Estimates, from a fitted model

For each compound: ML-estimated highest phonon frequency [cm-1]; ML-estimated thermal conductivity [W/mK]
La0.75Lu0.25NiO3, 610 3.88
Mn3As2Se6, 280 2.18
La0.1Al0.9H3, 1900 6.3
Rb2FeSe2 [P-3m1, trigonal], 260 1.17
Ge2ScRu2, 330 10.8
AlIn2CuAgO6, 710 4.46
TiSiO, 530 13.1
CsMgF3, 460 2.28
Ba4OF6, 370 1.96
Cu(BiO3)2 [P42/mnm, tetragonal], 670 7.0
Al6Zn3Cr2Ag2Se16, 410 1.16
Cs2SiS3, 620 0.76
NdGaBr, 230 2.61
PdTa2O6 [P42/mnm, tetragonal], 880 6.9
TiNi12, 310 42.6
Rb2MgCl4, 300 1.13
Br2O7, 1100 3.15
AgAuO5, 870 4.55
Er4TiS3.88Mo0.12O4 [C2/m], 610 1.71
Tl4Sn0.99Sc0.01S4, 320 0.383
Zr3OsB4, 650 33.2
CoAs0.54Sb0.46, 310 16.9
NaSiAuC, 1200 6.2
CrAsO4, 940 8.7